Estimates for ideal, clean interfaces

formula & method & remark & ideal work of separation (W_sep) [J/m²] \\
\hline
MoC (101̄0) covered by ZrGe (010) & estimated r2SCAN+rVV10 & - & 3.39 \\
monoclinic MoO₂ (010) covered by Dy (0001) & estimated r2SCAN+rVV10 & - & 3.78 \\
Ba₂ZrS₄ (001) covered by Pd₇Se₄ (010) & estimated r2SCAN+rVV10 & this method failed a lab check: work of separation & 1.04 \\
rhombohedral LaAlO₃ (0001) covered by La₄Ti₃O₁₂ (0001) & estimated r2SCAN+rVV10 & - & 1.71 \\